Estimates, from a fitted model

For each compound: ML-estimated elastic constant C44 [gigapascals]; ML-estimated bulk modulus B [gigapascals]; ML-estimated Debye temperature Θ_D [kelvins]; ML-estimated thermal conductivity κ [W m⁻¹ K⁻¹]
Rh3Yb (Pm-3m, No. 221) = 94 180 280 36.1
ZnIn = 10.5 53 170 96
Ba2Pt3S8 = 19.6 49 190 2.77
Mn0.13Fe0.87O = 50.0 150 450 3.58
Au3Bi = 24.2 110 140 27.8
TmP = 49.7 100 350 9.8
ErAsSe4 = 19.6 39 200 1.37
K2GeH4 = 7.5 14 260 1.45